Estimated by a model fitted to DFT

Compound; Space group; System; Theory; Result
beta-Si3N4; P63/m; Li on Si's site next to N on Si's site; ML-estimated HSE06; binding energy (positive if they attract) (between neutral defects) 2.7 eV
CuAu-I ordered In0.5Ga0.5As; P-4m2; defect pair of a Hf substitutional on Ga and a Si substitutional on As, compositionally ordered alloy; ML-HSE06; binding energy (positive if they attract) (between neutral defects) 1.04 eV
diamond-cubic Ge; -; defect pair of Li at an interstitial site and O at an interstitial site; surrogate HSE06; binding energy (positive if they attract) (Fermi level at the conduction band's bottom) 0.38 eV
monoclinic HfO2; P21/c; In on Hf's site next to La on Hf's site; estimated HSE06; binding energy (positive if they attract) (In_Hf(+1) + La_Hf(0) → In_Hf–La_Hf(+1)) 1.25 eV
α-Al2O3; R-3c; F on O's site next to Fe on Al's site; ML-predicted HSE06; binding energy (positive if they attract) (F_O(+1) + Fe_Al(+2) → F_O–Fe_Al(+3)) -0.89 eV
4H-SiC; -; defect pair of a Zn substitutional on Si and Mn at an interstitial site; ML-HSE06; binding energy (positive if they attract) (Zn_Si(-2) + Mn_i(+1) → Zn_Si–Mn_i(-1)) 1.89 eV
InGaZnO4; P2/m; Ge on Zn's site next to W on In's site, an ordered alloy; ML-HSE06; binding energy (positive if they attract) (Ge_Zn(+2) + W_In(+1) + e⁻ → Ge_Zn–W_In(+2)) -0.51 eV
ordered Hf0.5Zr0.5O2; Pc; defect pair of a C substitutional on O and a Fe substitutional on Zr, compositionally ordered alloy; ML-HSE06; binding energy (positive if they attract) (C_O(-2) + Fe_Zr(-2) → C_O–Fe_Zr(-4)) -0.47 eV
2H-AlN; -; defect pair of a Na substitutional on Al and an Al monovacancy; estimated HSE06; binding energy (positive if they attract) (between neutral defects) 2.02 eV
2H-WSe2; P63/mmc; Li on W's site next to N on Se's site; surrogate HSE06; binding energy (positive if they attract) (Li_W(-2) + N_Se(-1) → Li_W–N_Se(-3)) -0.32 eV
periclase (MgO); -; defect pair of a F substitutional on O and a Hf substitutional on Mg; ML-estimated HSE06; binding energy (positive if they attract) (F_O(+1) + Hf_Mg(0) + e⁻ → F_O–Hf_Mg(0)) 0.74 eV
rutile SnO2; P4_2/mnm; defect pair of a Be substitutional on Sn and Ni at an interstitial site; ML-estimated HSE06; binding energy (positive if they attract) (between neutral defects) 5.3 eV
tetragonal SrTiO3; -; defect pair of a Li substitutional on Sr and Li at an interstitial site; ML-estimated HSE06; binding energy (positive if they attract) (Li_Sr(-1) + Li_i(+1) → Li_Sr–Li_i(0)) 0.4 eV
quartz-type GeO2; -; defect pair of a Cl substitutional on O and a N substitutional on O; estimated HSE06; binding energy (positive if they attract) (Cl_O(+1) + N_O(-1) → Cl_O–N_O(0)) 1.45 eV
bixbyite In2O3; Ia-3; defect pair of a B substitutional on In and a Na substitutional on In; surrogate HSE06; binding energy (positive if they attract) (B_In(0) + Na_In(0) → B_In–Na_In(0)) 1.06 eV
diamond cubic Si; Fd-3m; Ge on Si's site next to P on Si's site; ML-HSE06; binding energy (positive if they attract) (Ge_Si(0) + P_Si(+1) → Ge_Si–P_Si(+1)) -0.01 eV